# Output of a DFT surrogate for possibly hypothetical materials (not simulated directly)

With ML-r2SCAN+rVV10 shifted to the HSE06 gap, we obtain for GaS<sub>3</sub>Sn in P-31m an efficiency of an ideal solar cell 0.5 μm thick by direct absorption of 14.5 %. Calculations on K<sub>3</sub>Rb<sub>3</sub>Se<sub>4</sub>Te<sub>2</sub> in Cm with ML-r2SCAN+rVV10 shifted to the HSE06 gap yield an efficiency of an ideal solar cell 0.5 μm thick by direct absorption of 16.1 %.